Machine-learning estimates, not calculations

monoclinic ZrO2 (P21/c), Sr_Zr-Mn_i pair by estimated HSE06 (remark: shallow levels aren't counted) → distance of the +2/+1 level below the conduction band 3.47 eV
monoclinic HfO2, N on O's site next to P on Hf's site by ML-HSE06 → binding energy (positive if they attract) (N_O(+4) + P_Hf(+1) → N_O–P_Hf(+5)) 1.05 eV
2H-WSe2 (P63/mmc), Ca on W's site next to Cl on Se's site by surrogate HSE06 → equilibrium binding energy at mid-gap 1.67 eV
wurtzite AlN, As atom occupying an Al site next to Sc at an Al site by ML-estimated HSE06 (remark: shallow levels aren't counted) → 0/-2 level, VBM-referenced 4.86 eV
2H-WS2, Fe on W's site next to Ti on W's site by surrogate HSE06 (remark: shallow levels aren't counted) → -1/-2 charge-state transition energy above the VBM 0.79 eV
rhombohedral LaAlO3, B-on-La substitution and the F_i defect side by side by ML-estimated HSE06 → defect-pair binding energy for B_La(0) + F_i(-1) → B_La–F_i(-1) 0.87 eV
α-quartz SiO2 (P3221), interstitial C next to a Na atom at an interstitial site by estimated HSE06 (remark: shallow levels aren't counted) → +2/+1 level relative to the VBM 2.29 eV
MoS2 (P63/mmc), mobile interstitial P carrying total charge -1, bulk 2H by ML-estimated r2SCAN → migration barrier 1.03 eV
wurtzite ZnO, Ag on Zn's site next to P on Zn's site by estimated HSE06 → neutral-state association energy 2.27 eV
Hf0.5Zr0.5O2 in hafnia's polar orthorhombic form, with Hf and Zr in alternate (001) planes, complex of a vacant zirconium site and an extra, interstitial oxygen atom by estimated HSE06 → binding energy, neutral complex from neutral partners 2.2 eV
SiC (F-43m), tin migration by the interstitial mechanism, 3C, charge 0 by ML-r2SCAN → migration energy 2.27 eV
tetragonal GeO2, nearest-neighbour pair of the As_Ge substitutional defect and an interstitial Fe atom by estimated HSE06 → fixed-charge binding energy (q = +2) -0.28 eV
tetragonal SrTiO3, C at a site normally held by Ti next to the Si_Sr substitutional defect by ML-estimated HSE06 → binding energy evaluated at the conduction band's bottom 0.6 eV
InGaZnO4 (P2/m), Br_O-Sc_In pair, an ordered alloy by surrogate HSE06 → binding energy (positive if they attract) (between neutral defects) 0.11 eV